formula; symmetry; theory; absorption cross section per unit volume of a small sphere in water from 700 to 1350 nm [μm²/μm³]
Ge6PdSi; Pm-3, cubic; ML-r²SCAN; 3.21
Rh3Cu2Bi; Cmmm, orthorhombic; ML-r²SCAN; 4.40
Sc2Pd4CuGe; R-3m; ML-r²SCAN; 7.44
LuNiGe2; Immm, orthorhombic; ML-r²SCAN; 5.72
Y6Ta5Al2C5N; P4/mmm, tetragonal; ML-r²SCAN; 5.85
Ca4Au3Sb; I4/mmm, tetragonal; ML-r²SCAN; 6.69
Mg2Pd10H; Cmm2; ML-r²SCAN; 4.51
Sn6Ag5Al; Cmmm; ML-r²SCAN; 2.20
SrCaFe2Si2; P4mm, tetragonal; ML-r²SCAN; 5.56
Mg2Al3Zn; Cm; ML-r²SCAN; 3.04
YIn9Ga4Ir6; R-3, rhombohedral; ML-r²SCAN; 6.19
Co4PtS8; Pmmm, orthorhombic; ML-r²SCAN; 4.52
Y6Pd2Al; Immm, orthorhombic; ML-r²SCAN; 5.35
Ra2IrO3; Immm, orthorhombic; ML-r²SCAN; 7.01
La3RuAu2; P4/mmm, tetragonal; ML-r²SCAN; 5.69
ScMgGa4; F-43m, cubic; ML-r²SCAN; 3.14
Hf4PF5; C2/m, monoclinic; ML-r²SCAN+rVV10; 4.86
S2Pd3Zn; P4/mmm; ML-r²SCAN; 6.25
Pd6InW; C2/m, monoclinic; ML-r²SCAN; 3.35
In3Cu6AgAs5S2; P-4m2, tetragonal; ML-r²SCAN+rVV10; 10.2
Hf2TiNbGe2; Immm, orthorhombic; ML-r²SCAN; 4.86
Ca2Zn2Ge; Immm; ML-r²SCAN; 5.17
Sr3Ti5Fe3Ru3Pt14; F-43m, cubic; ML-r²SCAN; 3.55
LaPd4Si; Cmmm, orthorhombic; ML-r²SCAN; 5.03